a HfSi (210) [Pnma]/LaCuOSe (101) [P4/nmm] junction was studied in ML-r²SCAN+rVV10 (remark: this method failed a lab check), where its ideal work of separation equals 1.4 J/m2.

Within ML-r²SCAN+rVV10, a NbRu (110) [P4/mmm]/Ti3InN (110) [Pm-3m] junction (remark: this method failed a lab check) is found to have an ideal work of separation of 4.6 J/m2.

P-6m2 WN(0001) on P41212 MgAs4(100) was studied in ML-r²SCAN+rVV10 (remark: this method failed a lab check), where its ideal work of separation equals 2.7 J/m2.

R-3m Bi(01-12) on Cmcm NiB(010) was studied in ML-r²SCAN+rVV10 (remark: this method failed a lab check), where its ideal work of separation equals 1.3 J/m2.

Within ML-r²SCAN+rVV10, a HfMo2 (111) [Fd-3m]/BeSe (110) [F-43m] junction (remark: this method failed a lab check) is found to have an ideal work of separation of 2.1 J/m2.

Within ML-r²SCAN+rVV10, a CoB (001) [Pnma]/SnO2 (100) [P42/mnm] junction (remark: this method failed a lab check) is found to have an ideal work of separation of 2.3 J/m2.

a WSe2 (0001) [P63/mmc]/ScPt3 (111) [Pm-3m] junction was studied in ML-r²SCAN+rVV10 (remark: this method failed a lab check), where its ideal work of separation equals 1.1 J/m2.

Within ML-r²SCAN+rVV10, a CdS (10-10) [P63mc]/K2PtS2 (001) [Immm] junction (remark: this method failed a lab check) is found to have an ideal work of separation of 0.5 J/m2.

Within ML-r²SCAN+rVV10, a RbLaO2 (0001) [R-3m]/SrAgP (10-10) [P63/mmc] junction (remark: this method failed a lab check) is found to have an ideal work of separation of 0.2 J/m2.

R-3c Ba3W2O9(01-12) on C2/m Ga2O3(100) was studied in ML-r²SCAN+rVV10 (remark: this method failed a lab check), where its ideal work of separation equals 0.7 J/m2.

Pm-3m MgAu(100) on Pnma HfSi(001) was studied in ML-r²SCAN+rVV10 (remark: this method failed a lab check), where its ideal work of separation equals 2.5 J/m2.

a NbPd3 (001) [I4/mmm]/BaO (100) [Fm-3m] junction was studied in ML-r²SCAN+rVV10 (remark: this method failed a lab check), where its ideal work of separation equals 1.7 J/m2.

a Ge2Sb2Te5 (0001) [P-3m1]/GeO2 (101) [P42/mnm] junction was studied in ML-r²SCAN+rVV10 (remark: this method failed a lab check), where its ideal work of separation equals 0.4 J/m2.

a Ti2AlC (0001) [P63/mmc]/Ba3SiO5 (112) [I4/mcm] junction was studied in ML-r²SCAN+rVV10 (remark: this method failed a lab check), where its ideal work of separation equals 0.9 J/m2.

Within ML-r²SCAN+rVV10, an InGaZnO4 (11-20) [R3m]/OsSb2 (010) [Pnnm] junction (remark: this method failed a lab check) is found to have an ideal work of separation of 0.9 J/m2.

Within ML-r²SCAN+rVV10, an Al (100) [Fm-3m]/ZnSnP2 (110) [I-42d] junction (remark: this method failed a lab check) is found to have an ideal work of separation of 1.2 J/m2.

Within ML-r²SCAN+rVV10, an YPtSb (100) [F-43m]/NdHg (110) [Pm-3m] junction (remark: this method failed a lab check) is found to have an ideal work of separation of 2.0 J/m2.

Within ML-r²SCAN+rVV10, a Ni3S2 (01-12) [R32]/NbAu2 (11-20) [P6/mmm] junction (remark: this method failed a lab check) is found to have an ideal work of separation of 2.8 J/m2.

a Sn (100) [I41/amd]/TiN (100) [Fm-3m] junction was studied in ML-r²SCAN+rVV10 (remark: this method failed a lab check), where its ideal work of separation equals 1.0 J/m2.

Within ML-r²SCAN+rVV10, a ZrH2 (112) [I4/mmm]/BP (100) [F-43m] junction (remark: this method failed a lab check) is found to have an ideal work of separation of 2.8 J/m2.

P-6m2 WC(11-20) on P63/mmc MoSe2(0001) was studied in ML-r²SCAN+rVV10 (remark: this method failed a lab check), where its ideal work of separation equals 1.1 J/m2.

Within ML-r²SCAN+rVV10, an AuSn4 (010) [Ccce]/MgCl2 (0001) [P-3m1] junction (remark: this method failed a lab check) is found to have an ideal work of separation of 0.2 J/m2.

an Y2MoO6 (010) [C2/c]/Ta2Si (112) [I4/mcm] junction was studied in ML-r²SCAN+rVV10 (remark: this method failed a lab check), where its ideal work of separation equals 2.6 J/m2.

a SmRh (110) [Pm-3m]/PtCoO2 (0001) [R-3m] junction was studied in ML-r²SCAN+rVV10 (remark: this method failed a lab check), where its ideal work of separation equals 5.1 J/m2.

Within ML-r²SCAN+rVV10, a NiAl (111) [Pm-3m]/SiO2 (100) [P43212] junction (remark: this method failed a lab check) is found to have an ideal work of separation of 2.6 J/m2.

a Sn (110) [I41/amd]/InGaP2 (100) [P-4m2] [zincblende (110)] junction was studied in ML-r²SCAN+rVV10 (remark: this method failed a lab check), where its ideal work of separation equals 1.0 J/m2.

a SrN2O6 (111) [Pa-3]/V2MoO8 (010) [Cmm2] junction was studied in ML-r²SCAN+rVV10 (remark: this method failed a lab check), where its ideal work of separation equals 0.5 J/m2.

Within ML-r²SCAN+rVV10, a RuAs2 (010) [Pnnm]/AgCuS (010) [Cmcm] junction (remark: this method failed a lab check) is found to have an ideal work of separation of 1.1 J/m2.

Within ML-r²SCAN+rVV10, an Al (110) [Fm-3m]/CuScO2 (11-20) [P63/mmc] junction (remark: this method failed a lab check) is found to have an ideal work of separation of 1.5 J/m2.

Within ML-r²SCAN+rVV10, a Zr2Si (101) [I4/mcm]/LaCd (111) [Pm-3m] junction (remark: this method failed a lab check) is found to have an ideal work of separation of 2.5 J/m2.

Within ML-r²SCAN+rVV10, Im-3m Nb(110) on I-42d CuInS2(110) (remark: this method failed a lab check) is found to have an ideal work of separation of 2.7 J/m2.

a CeO2 (111) [Fm-3m]/Zr5Al3C (0001) [P63/mcm] junction was studied in ML-r²SCAN+rVV10 (remark: this method failed a lab check), where its ideal work of separation equals 2.7 J/m2.